# Output of a DFT surrogate for materials that may not exist

When a dilute Al impurity in tetragonal tin (Sn) (I41/amd) is calculated with ML-DFT (r2SCAN), the heat of solution from its element is 0.38 eV.